Calculated results with some random noise added

crystal, space group, system, method, remark, result
wurtzite ZnO, P63mc, single N atom replacing O and substitutional Ag on the Zn site side by side, approximate HSE06, -, binding energy for all-neutral constituents 0.7 eV
β-Si3N4, -, 1NN complex of a single O atom replacing N with substitutional Al on the Si site, approximate HSE06, the host may rearrange around Al_Si–O_N(-2); the host may rearrange around O_N(-1), association energy for Al_Si(-1) + O_N(-1) → Al_Si–O_N(-2) -0.33 eV
bulk hexagonal BN, -, Mg_B-N_B pair, approximate HSE06, -, fixed-charge binding energy for Mg_B(-1) + N_B(0) → Mg_B–N_B(-1) 0.15 eV
InGaZnO4, P2/m, "fluorine in place of one oxygen atom paired with substitutional nitrogen on the oxygen sublattice, an ordered alloy", approximate HSE06, -, pair binding energy (F_O(+1) + N_O(-1) → F_O–N_O(0)) 0.65 eV
monoclinic Ga2O3, -, complex of substitutional fluorine on the oxygen sublattice and a Zr_Ga substitution, approximate HSE06, -, energy gain upon F_O(+1) + Zr_Ga(+1) → F_O–Zr_Ga(+2) -0.51 eV
monoclinic HfO2, -, Si_Hf-N_i pair, approximate HSE06, N_i can rearrange into a lower defect, energy released by the reaction Si_Hf(0) + N_i(+3) → Si_Hf–N_i(+3) 2.71 eV
zinc-blende GaP, F-43m, cadmium at a gallium site paired with cadmium at a gallium site, approximate HSE06, -, binding energy (Fermi level at the valence band's top) -0.04 eV
cubic ZnSe, -, nearest-neighbour configuration of the V_Se defect and the H_i defect, approximate HSE06, -, Fermi-level-dependent binding energy at mid-gap 1.65 eV
wurtzite GaN, P63mc, substitutional C on the Ga site next to the Mn-on-Ga substitution, approximate HSE06, -, neutral binding energy 2.78 eV
"Hf0.5Zr0.5O2 in hafnia's polar orthorhombic form, with Hf and Zr in alternate (001) planes", -, substitutional W on the Hf site next to Y at a site normally held by Hf, approximate HSE06, the host may rearrange around Y_Hf(+1), binding energy with the Fermi level at the host's own trapped hole's level 0.05 eV
α-quartz SiO2, P3221, Ga on Si's site next to S on O's site, approximate HSE06, -, reaction energy gain for Ga_Si(-1) + S_O(+1) → Ga_Si–S_O(0) 2.38 eV
rutile TiO2, P42/mnm, vacant Ti site next to F at a site normally held by O, approximate HSE06, sensitive to the host's soft mode; F_O–v_Ti can rearrange into a lower defect, reaction energy gain for F_O(+1) + v_Ti(-4) → F_O–v_Ti(-3) 0.86 eV
cuprite Cu2O, -, N replacing an O atom beside Cl replacing an O atom, approximate HSE06, Cl_O–N_O(-1) has rearranged away from the named sites; Cl_O–N_O can rearrange into a lower defect; the host may rearrange around Cl_O(-1), binding energy with the Fermi level at the conduction band's bottom -0.02 eV
zinc-blende SiGe, F-43m, "Sn on the Ge sublattice immediately neighbouring a single Ga atom replacing Si, an ordered alloy", approximate HSE06, Sn_Ge(0) can rearrange into a lower defect, Fermi-level-dependent binding energy at mid-gap -0.16 eV
hexagonal La2O3, -, one N atom in place of a host O atom as a nearest neighbour of a vacancy on the La sublattice, approximate HSE06, the host may rearrange around N_O–v_La(0), equilibrium binding energy at mid-gap -0.62 eV
rutile GeO2, P42/mnm, 1NN complex of N occupying one O site with a vacancy left by a missing O atom, approximate HSE06, -, association energy for N_O(-1) + v_O(0) → N_O–v_O(-1) 0.78 eV
zinc-blende ZnS, F-43m, V_S-H_i complex, approximate HSE06, -, neutral-state association energy 2.05 eV
silicon, -, nearest-neighbor pair of antimony in place of one silicon atom and substitutional carbon on the silicon sublattice, approximate HSE06, -, equilibrium binding energy at the conduction band's bottom 0.08 eV
germanium, -, In_Ge-Sb_Ge pair, approximate HSE06, -, binding energy (positive if they attract) (Fermi level at mid-gap) 0.46 eV
2H-WSe2, P63/mmc, Cl occupying one Se site adjacent to Cl at a site normally held by Se, approximate HSE06, Cl_Se–Cl_Se(+2) has its parts in two layers, binding energy (positive if they attract) (Fermi level at mid-gap) -0.33 eV
rock-salt MgO, -, Ga on Mg's site next to Ti on Mg's site, approximate HSE06, -, Fermi-level-dependent binding energy at the conduction band's bottom 0.03 eV
4H-SiC, P63mc, C_i-C_i complex, approximate HSE06, -, "binding energy, neutral complex from neutral partners 5.14 eV"
wurtzite AlN, P63mc, first-neighbour pair formed by substitutional O on the N site and S at a site normally held by N, approximate HSE06, -, "binding energy, neutral complex from neutral partners 2.17 eV"
zinc-blende CdTe, -, Ag_Cd-Cl_Te complex, approximate HSE06, -, binding energy (positive if they attract) (Fermi level at the valence band's top) 0.59 eV
monoclinic ZrO2, -, Ca-on-Zr substitution as a nearest neighbour of the Sr-on-Zr substitution, approximate HSE06, -, binding energy of the -4 complex -0.51 eV
θ-Al2O3, -, Mg on Al's site next to a vacancy of O, approximate HSE06, -, stabilization energy of the pair in Mg_Al(-1) + v_O(+2) → Mg_Al–v_O(+1) 1.28 eV
C, Fd-3m, Al on the C site paired with Ge substituting for C, approximate HSE06, -, binding energy with the Fermi level at the conduction band's bottom -2.89 eV
2H-MoS2, P63/mmc, Nb on Mo's site next to a vacancy of Mo, approximate HSE06, -, binding energy (positive if they attract) (Fermi level at the valence band's top) 0.79 eV
C-type Sc2O3, -, 1NN complex of Al substituting for Sc with the Zr-on-Sc substitution, approximate HSE06, -, binding energy (attraction positive) for Al_Sc(0) + Zr_Sc(0) → Al_Sc–Zr_Sc(0) 0.19 eV
bixbyite Y2O3, -, Hf substituting for Y directly beside an interstitial H atom, approximate HSE06, -, binding energy of the pair in charge state -1 0.4 eV
CuAu-I ordered InGaAs2, P-4m2, "Si_In-V_In pair, an ordered alloy", approximate HSE06, v_In can rearrange into a lower defect, energy gain upon Si_In(+1) + v_In(-1) → Si_In–v_In(0) 0.14 eV
tetragonal SrTiO3, -, Sc on Ti's site next to Sc on Ti's site, approximate HSE06, "sensitive to the host's soft mode; the perfect host can distort, which the reference lacks", binding energy (positive if they attract) (between neutral defects) 0.46 eV